# Machine-learning estimates for materials that may not exist

[ML-r²SCAN+rVV10] Sr2ZnBiN (P2_1/m, no. 11): effective hole mass = 0.206 m_0
[ML-r²SCAN+rVV10] Ca2GeBr6 (P-31m, no. 162): effective hole mass = 1.59 m_0
[ML-r²SCAN] Na2Zn2O3 (P2_1/c, no. 14): effective hole mass = 1.95 m_0
[ML-r²SCAN] In3Ga9SbAs11 (P-43m): effective hole mass = 0.40 m_0
[ML-r²SCAN+U] In3BiBr7 (Cm, no. 8): effective hole mass = 3.03 m_0
[ML-r²SCAN] Sr3LiUIr2O12 (C2/m): effective hole mass = 5.0 m_0
[ML-r²SCAN+U+rVV10] CsCrFe2Ge2Cl20 (C2): effective hole mass = 10.9 m_0
[ML-r²SCAN] ZnGa2Se3S (P1, no. 1): effective hole mass = 0.71 m_0
[ML-r²SCAN] Yb4Ge3O9F6 (Cmcm, no. 63): effective hole mass = 12.2 m_0
[ML-r²SCAN+rVV10, without spin-orbit coupling, averaged at 300 K, over all directions] BiRhO3 (P-6m2, no. 187): avg. mh* = 1.66 m_0
[ML-r²SCAN] Fr3Mg2CaF9 (P-3m1): effective hole mass = 7.4 m_0
[ML-r²SCAN+rVV10] KNa3ScOsCl12 (Cc, no. 9): effective hole mass = 8.2 m_0
[ML-r²SCAN+rVV10] C10H18Al2Si (C2/c): effective hole mass = 7.0 m_0
[ML-r²SCAN+rVV10] PbCaS4 (I-42d): effective hole mass = 0.86 m_0
[ML-r²SCAN] Ca3Ce2PuN6 (C2/m): effective hole mass = 2.45 m_0
[ML-r²SCAN+rVV10] NaMoGeP3 (P3m1): effective hole mass = 0.78 m_0
[ML-r²SCAN+U] Cs7RbIn6Si7O26 (Cm, no. 8): effective hole mass = 11.5 m_0
[ML-r²SCAN] K2InBr5·H2O (Pnma, no. 62): effective hole mass = 4.5 m_0
[ML-r²SCAN] Li8Nb8Te7MoO48 (P-31c, no. 163): effective hole mass = 5.8 m_0
[ML-r²SCAN] K3UAg3O6 (R3m): effective hole mass = 2.89 m_0
[ML-r²SCAN+U] MgCrAs2O7 (P2_1/c, no. 14): effective hole mass = 24.8 m_0
[ML-r²SCAN] Hf3SnGe3CO16 (P6_3/m, no. 176): effective hole mass = 6.8 m_0
[ML-r²SCAN+rVV10] KRbSc2W4O16 (P2_1, no. 4): effective hole mass = 8.1 m_0
[ML-r²SCAN+U] Gd2Mo2O7 (P-1, no. 2): effective hole mass = 3.9 m_0